Estimates, from a fitted model

# ML-estimated refraction index; ML-estimated thermal conductivity [W/(m K)]
BaSrCaCl6 is 1.67 0.97
WOH₀.₄₅F₂.₅₅ is 1.83 2.93
RbGaTiO₄ is 1.72 2.12
La₂Ba₂S₅ is 2.37 1.07
Ba₃Sc₂O₆ is 1.98 2.29
Si₀.₉₄Ge₀.₀₆O₂ is 1.56 4.57
BaNa2GeO4 is 1.70 2.27
Ge₀.₀₆Si₁.₉₄N₂O is 1.82 25.3
RbNi₂BO₃F₂ is 1.64 3.24
SrP₆Pb₇O₂₄ is 1.98 1.25
MgCe(BO3)2 is 1.88 7.3
Rb₃CoF₆ (P2₁/c) is 1.44 1.16
BaGe₆Bi₈O₂₅ is 2.12 1.86
I3Sc is 2.30 1.24
RbAl(GeO₃)₂ is 1.67 2.97
Mg(KO)₂ is 1.65 2.82
Rb₂Sr₂(SO₄)₃ is 1.56 1.15
Na₃AsPCO₇ is 1.54 1.33
Ca₂TeH₄I₄O₁₆ is 1.86 0.88
CuBi₂S₄O₁₂ is 1.85 1.79
ClBr is 2.08 1.24
La₃Sb₂Br₁₅ is 2.14 0.415
Y₂ZnSi₃S₁₀ is 2.37 1.34
LiBe₄SbO₇ is 1.77 4.80